Within ML-r²SCAN, Pt$_{5}$CuSb$_{2}$ in Pmma is found to have an ω$_{p}$,max of 4.23 eV. the CoSi(111) [P2$_{1}$3]/NdZn(111) [Pm$\bar{3}$m] interface was studied in ML-r2SCAN+rVV10, where its contact potential difference Φ(CoSi) − Φ(NdZn) equals 1.80 eV.